{"formula": "LaPd6Zn4 intermetallic", "sg": "#187", "xc": "ML-r2SCAN", "optical dielectric constant (imaginary part, 633 nm)": 18.2}
{"formula": "ordered NbGa0.5Al0.5", "sg": "#11", "xc": "ML-r2SCAN", "optical dielectric constant (imaginary part, 633 nm)": 21.2}